compound; space group; system; method; remark; result
MgZr2NbFe5O13; Amm2; -; ML-r²SCAN+U, with PBEsol+U's ε∞; -; low-frequency dielectric constant 22.5
Ca2CuZn2P3; P63/mmc; Li on Ca's site; ML-hybrid DFT (HSE06); further charges may be stable; charge-state transition level (0/-) referenced to the VBM 0.03 eV